Properties predicted by machine learning for real and hypothetical materials (not simulated directly):

With ML-DFT (r2SCAN), we obtain for the (101) surface of CaWO4 [I41/amd] (from the bulk band edges) a valence band maximum below the vacuum level of 6.65 eV.
Calculations on MgZnBeO$_{3}$(101) [No. 61] (from the bulk band edges) with ML-hybrid DFT (HSE06) yield a valence band maximum below the vacuum level of 6.82 eV.
Calculations on a Pb(100) contact to 1L arsenene with ML-r²SCAN+rVV10 yield an unrelaxed W$_{sep}$ of 0.35 J m⁻².
With ML-DFT (r2SCAN), we obtain for Pu$_{4}$Cr$_{4}$GaSi$_{2}$(11-23) [No. 146] a surface energy γ of 1.39 J m⁻².